tetragonal AuInS₂ [P-4m2] / ML-r²SCAN / predicted band gap E_g: 0.30 eV
monoclinic Zn₂Sn₂SbP₃ [C2] / ML-r²SCAN+rVV10 / predicted band gap E_g: 0.70 eV
monoclinic TiIn₂MoS₇ [C2/m] / ML-rev-vdW-DF2 / predicted band gap E_g: 0.00 eV
rhombohedral Ca₄TeBr₃ [R-3m] / ML-r²SCAN+rVV10 / predicted band gap E_g: 0.00 eV
rhombohedral Ti₄Ga₂C₃ [R-3m] / ML-r²SCAN / predicted band gap E_g: 0.00 eV
orthorhombic CaZn₂O₄ [C222₁] / ML-r²SCAN+U / predicted band gap E_g: 1.57 eV
monoclinic Cu₂BiSb₄Se₁₀ [Cm] / ML-r²SCAN+rVV10 / predicted band gap E_g: 0.00 eV
triclinic C₄SeS₃I₂Cl₆ [P-1] / ML-r²SCAN+rVV10 / predicted band gap E_g: 1.60 eV
AgHfI6 [C2/m] / ML-r²SCAN+rVV10 / predicted band gap E_g: 0.00 eV
orthorhombic Y₁₅In₅Br₁₂Cl₈O₂₀ [Amm2] / ML-r²SCAN+rVV10 / predicted band gap E_g: 3.17 eV
Ce3ON3 [I-43m] / ML-r²SCAN / predicted band gap E_g: 0.00 eV
hexagonal Pd₃AgAs₃ [P6₃/m] / ML-r²SCAN+rVV10 / predicted band gap E_g: 0.00 eV
triclinic CaGdHf₄Zr₈Cu₈ [P-1] / ML-r²SCAN / predicted band gap E_g: 0.00 eV
tetragonal Cu₄Pd₁₅Hg [P4/mmm] / ML-r²SCAN / predicted band gap E_g: 0.00 eV
monoclinic Na₄PuS₄ [C2/m] / ML-r²SCAN / predicted band gap E_g: 0.73 eV
orthorhombic NiMnS₄ [Imma] / ML-r²SCAN / predicted band gap E_g: 0.00 eV